Formula; Symmetry; Theory; Result
Fm-3m ThO2(110) on F-43m InP(110); -; ML-r²SCAN+rVV10 with HSE06 band edges; conduction offset (film less substrate) 1.97 eV
BaGaIn₅; P4/mmm; ML-DFT (r2SCAN); permittivity at 633 nm (ε2) 19.5